Learned estimates of DFT results for materials that may not exist (not simulated directly)

At the ML-r2SCAN+rVV10, without spin-orbit coupling, averaged at 300 K, over all directions level, Be₇Zn₃Te₁₀ (space group Immm, orthorhombic) shows a direction-averaged hole mass of 0.5 m0.

According to ML-r2SCAN+rVV10 with HSE06 band edges, a Li₃As(0001)/Mg₂Sn(111) heterostructure has a barrier height for holes going from Li₃As to Mg₂Sn of -1.0 eV.